Surrogate-model predictions

monoclinic HfO2 [P21/c], V_O-Co_i complex
functional: estimated HSE06
pair binding energy for a Fermi level at the conduction band's bottom: 1.25 eV

theta-Al2O3, Sc on the Al site paired with a missing Al atom
functional: estimated HSE06
complex binding energy for total charge -2: 0.13 eV

4H-SiC [P63mc], V_C-Cu_i pair
functional: ML-predicted HSE06
binding energy, neutral complex from neutral partners: 2.97 eV

HfZrO4 [Pc], nearest-neighbour pair of a vacancy on the Zr sublattice and interstitial Li, an ordered alloy
functional: ML-estimated HSE06
Fermi-level-dependent binding energy at the host's own trapped hole's level: 1.71 eV

wurtzite GaN, Be in place of one Ga atom paired with Nb on the Ga site
functional: ML-predicted HSE06
complex binding energy with E_F at mid-gap: 1.11 eV